Estimates, from a fitted model

Columns: ML-estimated rigidity modulus [GPa]; ML-estimated Debye characteristic temperature [K]; ML-estimated bulk modulus [gigapascals]; ML-estimated volume per atom [Å³]
CrCo3, 120, 560, 200, 10.9
Co0.9Ir0.1Si, 110, 560, 215, 11.4
Na2SiS3, 13, 290, 27.9, 23
Si2CS, 42, 460, 48.8, 15.5
In0.33Ru0.67O2, 75, 490, 208, 11.2
MoC, 240, 760, 351, 10.3
Mg4MnGe3, 39, 350, 63, 18.9
Mn2Al0.94Au0.06B2, 100, 630, 131, 9.4
Dy2NiO4, 75, 380, 156, 12.1
CuPb2, 16, 150, 55, 23
BiP3(LaO3)4, 42, 350, 100, 14.8
Cr4GaSn2, 56, 340, 90, 16.2
Eu0.95Sr0.05, 8, 120, 12.1, 48
Mo3S, 80, 350, 224, 15.0
Be3Bi2, 28, 230, 60, 18.7
CaNd2Al2O7, 110, 600, 171, 11.4
Ba2Al8Au, 36, 330, 60, 23
Ba0.1Sr0.9F2, 33, 360, 68, 16.6
cubic RbEu3Br10 (Fm-3m), 9, 140, 20.4, 33
Ta1.69Zr1.31Al0.77C2, 130, 490, 205, 14.0
NaBr0.02I0.98, 9, 160, 16.4, 34
cubic Cd2Ge (Fm-3m), 25, 230, 59, 23
Sr0.15Ba0.85O, 38, 290, 77, 20
V5Ag9O17, 17, 240, 72, 13.4